These calculated values have been blurred a little, so none is exact

| compound | space group | system | functional | result |
|---|---|---|---|---|
| GaAs | F-43m | P migration by the vacancy mechanism, zinc-blende, on As's site, paired with a vacancy of As, charge +1 | approximate r2SCAN | migration barrier (in all three dimensions) 2.32 eV |
| diamond cubic Si | - | interstitial Na atom and a single Ge atom replacing Si on neighbouring sites | approximate HSE06 | complex binding energy, Ge_Si(0) + Na_i(+1) → Ge_Si–Na_i(+1) 0.29 eV |